Machine-learning estimates for materials that may not exist (not simulated directly).

formula, symmetry, system, theory, remark, result
CaNiZn2, Cmcm, (021) surface, ML-r²SCAN, -, DFT-r2SCAN adsorption energy of atomic fluorine -2.4 eV
"cubic Li2Te (110) covered by hexagonal WC (11-20), lattice match 3", -, -, ML-r²SCAN+rVV10 with HSE06 band edges, this method failed a lab check, n-type barrier height 1.2 eV
monolayer GaTe on Td-MoTe2, -, -, ML-r²SCAN+rVV10 with HSE06 band edges, this method failed a lab check, n-type barrier height 1.2 eV
(211) Nb3As2 surface, P4/m, -, ML-r²SCAN, -, work function 4.1 eV